Machine-learning estimates, not calculations

ML-predicted r²SCAN predicts that migration of the strontium interstitial in bixbyite In2O3 (2+ charge state) has a migration barrier of 1.72 eV. ML-r²SCAN predicts that migration of the iodine interstitial in zircon-type HfO4Si (1+ charge state) has a migration barrier of 0.31 eV. ML-HSE gives Re on Zr's site next to interstitial K in HfZrO4 [Pc] (an ordered alloy) a binding energy (positive if they attract) (Re_Zr(+3) + K_i(+1) → Re_Zr–K_i(+4)) of -0.12 eV. ML-estimated HSE gives a nearest-neighbor C(i)–Cu(i) pair in alpha-quartz O2Si (remark: shallow levels aren't counted) a transition level above valence band (-1/-3) of 7.76 eV.